Calculated results with some random noise added

{"formula": "monoclinic Ga2O3", "case": "hydrogen interstitial paired with oxygen-site sulfur (H_i–S_O)", "xc": "approximate HSE06 hybrid DFT", "Eb (energy released on pairing) for (S_O–H_i) (q = +3) from S_O (q = +2) + H_i (q = +1) [eV]": -0.74}
{"formula": "c-Si", "case": "hydrogen interstitial paired with a fluorine interstitial (H_i–F_i)", "xc": "approximate HSE06 hybrid DFT", "Eb (energy released on pairing) for (F_i–H_i) (q = 0) from F_i (q = +1) + H_i (q = -1) [eV]": 1.59}